N8Si3Ti3 (P6_3/m) | ML-r²SCAN shifted to the HSE06 gap | onset of direct absorption at 10 per μm: 2.81 eV
Ag2CdS4Si (I-42m) | ML-r²SCAN shifted to the HSE06 gap | onset of direct absorption at 10 per μm: 3.66 eV
AlTaS4 (P-6m2) | ML-r²SCAN+rVV10 shifted to the HSE06 gap | onset of direct absorption at 10 per μm: 1.78 eV
BiH9N2Cl3 (Ibam) | ML-r²SCAN shifted to the HSE06 gap + spin-orbit coupling | onset of direct absorption at 10 per μm: 3.64 eV